These calculated values have been blurred a little, so none is exact.

This section concerns a F4̄3m GaAs (110)/Fd3̄m MgAl₂O₄ (110) heterostructure, whose conduction-band offset (GaAs minus MgAl₂O₄) in approximate r²SCAN+rVV10 with HSE06 band edges is -1.69 eV.
The conduction-band offset (CdSe minus MoS₂) obtained with approximate r²SCAN+rVV10 with HSE06 band edges for a F4̄3m CdSe (111)A/P6₃/mmc MoS₂ (0001) heterostructure is about 0.65 eV.
The conduction-band offset (GeTe minus LaP) for Fm-3m GeTe(100) on Fm-3m LaP(100), according to approximate r²SCAN+rVV10 with HSE06 band edges, is about 1.61 eV.
Applied to a R3̄m YOF (0001)/P6₃22 BaAl₂O₄ (0001) heterostructure, approximate r²SCAN+rVV10 with HSE06 band edges gives the conduction-band offset (YOF minus BaAl₂O₄) as about 1.01 eV.
